# Predictions of a model fitted to DFT for known or invented materials

ML-DFT (r2SCAN) gives amorphous As50Mg50 oxide (remark: a learned potential made the glass) an estimated electronic gap counting tail states of 3.47 eV. ML-DFT (r2SCAN) gives amorphous SiMgOxNy (Si:Mg = 80:20, O:N = 68:32) (remark: a learned potential made the glass) an estimated electronic gap counting tail states of 3.54 eV. ML-hybrid DFT (HSE06) gives amorphous Si17Sb4Te79 (remark: a learned potential made the glass) an estimated bandgap energy with band tails omitted of 1.43 eV. ML-hybrid DFT (HSE06) predicts that amorphous Si0.7Sr0.16Ta0.08Al0.06O1.85 (remark: a learned potential made the glass) has an estimated electronic gap counting tail states of 5.33 eV. ML-hybrid DFT (HSE06) predicts that amorphous TaSiTiOxNy (Ta:Si:Ti = 50:39:11, O:N = 63:37) (remark: a learned potential made the glass) has an estimated electronic gap counting tail states of 3.09 eV. ML-hybrid DFT (HSE06) predicts that amorphous Sb74Al26 oxide (remark: a learned potential made the glass) has an estimated electronic gap counting tail states of 3.64 eV. ML-DFT (r2SCAN) predicts that amorphous Si0.58Sc0.25Y0.13Ti0.04O1.81 (remark: a learned potential made the glass) has an estimated electronic gap counting tail states of 3.83 eV. ML-hybrid DFT (HSE06) gives amorphous As29Ge8Se47Te16 (remark: a learned potential made the glass) an estimated bandgap energy with band tails omitted of 1.97 eV. ML-DFT (r2SCAN) gives amorphous Si0.69Sr0.31O1.69 (remark: a learned potential made the glass) an estimated electronic gap counting tail states of 4.31 eV. ML-DFT (r2SCAN) predicts that amorphous Sb85Sc11Al4 oxynitride with 26% N (remark: a learned potential made the glass) has an estimated electronic gap counting tail states of 2.11 eV. ML-r²SCAN+D3 predicts that amorphous Ge10Sb29Se55Te6 (remark: a learned potential made the glass) has an estimated bandgap energy with band tails omitted of 1.58 eV. ML-hybrid DFT (HSE06) predicts that amorphous Si0.82Mg0.14Y0.04O1.84 (remark: a learned potential made the glass) has an estimated electronic gap counting tail states of 5.80 eV.